## Tl3SbO7 (Cmcm), (010) surface
ML-r2SCAN results
adsorption energy of F by r2SCAN: 1.3 eV

## Mo4PdSnN2 (P2/m), (001) surface
an ML model of the study of adsorption in HSE06 (starting from r2SCAN's structures) results
adsorption energy of H by HSE06: -0.1 eV

## PtSe(0001) surface (R$\bar{3}$m, rhombohedral)
ML-BEEF-vdW, on RPBE's structures results
adsorption energy of O by BEEF-vdW: 2.0 eV

## TaLaON$_2$(0 0 1) surface (P2$_1$2$_1$2$_1$, orthorhombic)
an ML model of the study of adsorption in HSE06+D4 (starting from r2SCAN's structures) results
adsorption energy of OH by HSE06+D4: -0.1 eV

## Lu2CuAg (P4/mmm), (001) surface
an ML model of the study of adsorption in HSE06+D4 (starting from r2SCAN's structures) results
adsorption energy of F by HSE06+D4: -3.0 eV

## Cu3Au-type Pt$_3$Mg(1 0 0) surface
an ML model of the study of adsorption in HSE06 (starting from r2SCAN's structures) results
adsorption energy of F by HSE06: -0.2 eV

## HfCo2SiC (Cmcm), (101) surface
ML-RPBE results
adsorption energy of H by RPBE: -0.6 eV

## Ga$_3$Ir$_2$Sc(1 1 2) surface (Cmcm, orthorhombic)
ML-r2SCAN results
adsorption energy of NH3 by r2SCAN: -1.1 eV

## GaNiY(2 1 0) surface (Pnma, orthorhombic)
an ML model of the study of adsorption in HSE06+D4 (starting from r2SCAN+rVV10's structures) results
adsorption energy of H by HSE06+D4: -0.9 eV

## GaAg$_3$Pd$_4$(1 1 4) surface (I4/mmm, tetragonal)
ML-RPBE results
adsorption energy of CO by RPBE: -1.1 eV

## ordered AsSe$_{0.5}$S$_{0.5}$(10$\bar{1}$4) surface (R$\bar{3}$m, rhombohedral)
an ML model of the study of adsorption in HSE06+D4 (starting from r2SCAN's structures) results
adsorption energy of CO by HSE06+D4: -0.2 eV

## Ta$_3$Ag$_2$O$_7$(1 0 $\bar{1}$) surface (P$\bar{1}$, triclinic)
ML-r2SCAN results
adsorption energy of H by r2SCAN: -0.3 eV

## La3Mg5CuO12 (P-42m), (101) surface
ML-r2SCAN results
adsorption energy of H2O by r2SCAN: -1.2 eV

## Hf4Zr3Al2N2O (Cmcm), (150) surface
ML-r2SCAN results
adsorption energy of H2O by r2SCAN: -1.2 eV

## Al$_5$AuSi$_4$(0 0 1) surface (P4mm, tetragonal)
ML-RPBE results
adsorption energy of S by RPBE: -0.9 eV

## LaPd3Al2 (Cmcm), (010) surface
ML-r2SCAN results
adsorption energy of CO by r2SCAN: -1.4 eV

## TiVLaGe$_2$(1 0 3) surface (I$\bar{4}$m2, tetragonal)
ML-RPBE results
adsorption energy of H by RPBE: -0.6 eV

## InZn$_2$AgSr(0 1 0) surface (Imm2, orthorhombic)
ML-RPBE results
adsorption energy of CO by RPBE: -0.4 eV

## Ni$_9$Ca$_2$B(21$\bar{3}$1) surface (P6/mmm, hexagonal)
ML-RPBE results
adsorption energy of OH by RPBE: -1.1 eV

## ZrMgSc$_2$N(1 0 3) surface (P4/mmm, tetragonal)
an ML model of the study of adsorption in HSE06+D4 (starting from r2SCAN's structures) results
adsorption energy of H by HSE06+D4: -1.3 eV

## NbTi$_8$ZrN$_{12}$(1 0 2) surface (P4/mmm, tetragonal)
ML-r2SCAN results
adsorption energy of OOH by r2SCAN: 2.3 eV

## NbTe$_5$(0 1 0) surface (Cmcm, orthorhombic)
an ML model of the study of adsorption in HSE06 (starting from r2SCAN+rVV10's structures) results
adsorption energy of S by HSE06: 1.0 eV

## Cu$_2$MgGe(10$\bar{1}$2) surface (P6$_3$/mmc, hexagonal)
an ML model of the study of adsorption in HSE06+D4 (starting from r2SCAN's structures) results
adsorption energy of CO by HSE06+D4: -0.9 eV

## Zn$_3$Ca$_5$(1 1 0) surface (I4/mcm, tetragonal)
an ML model of the study of adsorption in HSE06 (starting from r2SCAN's structures) results
adsorption energy of H by HSE06: -0.7 eV

## ullmannite-type NiSbSe(1 0 0) surface
ML-RPBE results
adsorption energy of H by RPBE: 0.3 eV

## Sc$_{20}$Ge$_2$Sb$_6$As$_9$Au(0001) surface (P$\bar{3}$c1, trigonal)
ML-r2SCAN results
adsorption energy of H by r2SCAN: -0.1 eV

## Nb$_2$Ta$_2$C$_3$(3 1 $\bar{1}$) surface (C2/m, monoclinic)
ML-RPBE results
adsorption energy of H by RPBE: -0.6 eV

## U$_2$CaO$_6$(1 1 2) surface (Immm, orthorhombic)
ML-r2SCAN results
adsorption energy of NH2 by r2SCAN: -0.2 eV

## Cu6AlSnSi (P-6), (11-21) surface
an ML model of the study of adsorption in HSE06+D4 (starting from r2SCAN's structures) results
adsorption energy of N by HSE06+D4: 0.1 eV

## Mn$_6$Ta$_5$Hf(0 1 0) surface (Cmmm, orthorhombic)
ML-r2SCAN results
adsorption energy of H2O by r2SCAN: -1.0 eV

## BiAgPd$_2$(1 1 0) surface (Fm$\bar{3}$m, cubic)
ML-r2SCAN results
adsorption energy of CO by r2SCAN: -1.2 eV

## CaMgNi10 (Pmmm), (102) surface
ML-r2SCAN results
adsorption energy of F by r2SCAN: -1.9 eV